Crystal  Space group  Case  Functional  Remark  E(0/1+) - E_VBM [eV]
MgBaTe2  P-4m2  Al substitutional on Mg  ML-HSE  further charges may be stable  2.17